Machine-learning estimates, not calculations

## wurtzite GaN, Sr substituting for Ga beside Cl in place of one N atom
estimated HSE06 results
binding energy in the neutral charge state: 3.52 eV

## zinc-blende AlAs, Ga on Al's site next to interstitial H
surrogate HSE06 results
binding energy (attraction positive) for Ga_Al(0) + H_i(-1) → Ga_Al–H_i(-1): 0.09 eV

## monoclinic HfO2 [P21/c], nearest-neighbor pair of an extra, interstitial H atom and an O atom occupying a Hf site
estimated HSE06 results
binding energy (positive if they attract) (O_Hf(+1) + H_i(+1) → O_Hf–H_i(+2)): 0.58 eV

## zinc-blende GaAs [F-43m], V_Ga vacancy next to a sodium atom at an interstitial site
ML-predicted HSE06 results
binding energy (positive if they attract) (Fermi level at the conduction band's bottom): 1.54 eV

## β-Si3N4, complex of Hf on the Si sublattice and the Li-on-Si substitution at nearest-neighbour separation
ML-predicted HSE06 results
binding energy associated with Hf_Si(0) + Li_Si(+1) → Hf_Si–Li_Si(+1): 0.81 eV

## monoclinic ZrO2, substitutional Ca on the Zr site directly beside S at a site normally held by O
ML-predicted HSE06 results
stabilization energy of the pair in Ca_Zr(0) + S_O(+6) → Ca_Zr–S_O(+6): 1.68 eV

## α-Al2O3, C_O-O_i pair
estimated HSE06 results
reaction energy gain for C_O(+2) + O_i(0) → C_O–O_i(+2): 3.93 eV

## β-Ga2O3 [C2/m], one N atom in an interstitial position in the first coordination shell of one C atom in place of a host O atom
ML-HSE06 results
binding energy of the pair in charge state -1: 1.28 eV